Zn (P6$_{3}$/mmc, no. 194), silicon dissolved at low concentration by ML-r2SCAN → ΔH$_{sol}$ (elemental solute reference) 0.8 eV